Estimated by a model fitted to DFT

Crystal; Symmetry; System; Method; Remark; Result
cubic BAs; F-43m; S on As's site next to a vacancy of B; ML-predicted DFT-HSE06; shallow levels aren't counted; transition level above valence band (-1/-2) 1.16 eV
ZnTe (zinc telluride); F-43m, No. 216; chlorine–tantalum complex (Cl_{Te}–Ta_{Zn}); ML-DFT-HSE06; shallow levels aren't counted; transition level above valence band (+2/+1) 1.22 eV
m-zirconium dioxide; -; selenium–tantalum complex (Se_{O}–Ta_{Zr}); surrogate DFT-HSE06; shallow levels aren't counted; transition level above valence band (+5/+3) 0.73 eV
zinc-blende GaSb; F-43m; Be on Ga's site next to F on Sb's site; ML-DFT-HSE06; shallow levels aren't counted; transition level above valence band (+1/-1) 0.46 eV
alpha-Al2O3; R-3c; Li on Al's site next to interstitial Li; estimated DFT-HSE06; shallow levels aren't counted; transition level above valence band (+2/+1) 0.33 eV
beta-Si3N4; P63/m; interstitial Mn next to interstitial O; ML-predicted DFT-HSE06; shallow levels aren't counted; transition level above valence band (0/-1) 2.93 eV
hexagonal gallium(III) nitride; -; tellurium–tungsten complex (Te_{N}–W_{Ga}); ML-DFT-HSE06; shallow levels aren't counted; transition level above valence band (+1/0) 3.09 eV
hexagonal lanthana; -; carbon–magnesium complex (C_{La}–Mg_{La}); ML-estimated DFT-HSE06; shallow levels aren't counted; transition level above valence band (+3/+2) 0.45 eV
cubic yttria; Ia-3, No. 206; fluorine–selenium complex (F_{O}–Se_{O}); surrogate DFT-HSE06; shallow levels aren't counted; transition level above valence band (+1/-1) 4.9 eV
ZnO; -; vacant oxygen site neighboring zinc-site potassium; ML-estimated DFT-HSE06; shallow levels aren't counted; transition level above valence band (+1/-1) 2.28 eV
polar orthorhombic hafnia; Pca21, No. 29; carbon–hydrogen complex (C_{Hf}–H_{i}); estimated DFT-HSE06; shallow levels aren't counted; transition level above valence band (-1/-3) 4.67 eV
4H-silicon carbide; -; titanium–tungsten complex (Ti_{Si}–W_{C}); ML-DFT-HSE06; shallow levels aren't counted; transition level above valence band (+2/+1) 1.55 eV
ZrSiO4 (zirconium orthosilicate); I41/amd, No. 141; lutetium–phosphorus complex (Lu_{Zr}–P_{Si}); ML-DFT-HSE06; shallow levels aren't counted; transition level above valence band (0/-2) 5.84 eV
zinc-blende gallium(III) phosphide; F-43m, No. 216; vacancy–beryllium complex (V_{P}–Be_{i}); ML-estimated DFT-HSE06; shallow levels aren't counted; transition level above valence band (+3/+1) 0.22 eV
rutile (titania); -; hafnium–iron complex (Hf_{Ti}–Fe_{i}); ML-predicted DFT-HSE06; shallow levels aren't counted; transition level above valence band (+3/+2) 1.1 eV
rutile stannic oxide; P42/mnm, No. 136; barium–hafnium complex (Ba_{Sn}–Hf_{Sn}); ML-DFT-HSE06; shallow levels aren't counted; transition level above valence band (-1/-2) 1.48 eV